Properties predicted by machine learning for possibly hypothetical materials (not simulated directly):

Within ML-r²SCAN+rVV10, a film of Cs (110) [Im-3m] on GeS (100) [Pnma] (remark: this method failed a lab check) is found to have a work of separation of 0.58 J/m².